Output of a DFT surrogate for materials that may not exist (not first-principles results)

We ran ML-r2SCAN+rVV10 with HSE06 band edges on a body-centered tetragonal In(110)/orthorhombic MgSiN₂(010) stack (remark: this method failed a lab check) and found that its electron barrier is 2.82 eV. When Ca₄Mg₃Zn₂N₆ (space group No. 2) is calculated with ML-PBEsol, the shear modulus is 61 GPa. When LiAgSr₂F₆ (space group No. 9) is calculated with ML-r2SCAN, the formation energy is -3.33 eV/atom. When BiMnVO₅ (space group No. 14) is calculated with ML-HSE06, the electronic permittivity is 4.54.